# Neural-network predictions for real and hypothetical materials (not calculations)

a-Sn–As–Sb–Se (6 at.% Sn, 10 at.% As, 13 at.% Sb and 71 at.% Se)
functional: ML-r²SCAN with HSE06's shift
remark: a learned potential made the glass; this method failed a lab check
predicted band gap energy by the Tauc method: 1.30 eV

BiSn (P4/mmm), (101) surface
functional: ML-r²SCAN
work function φ: 4.15 eV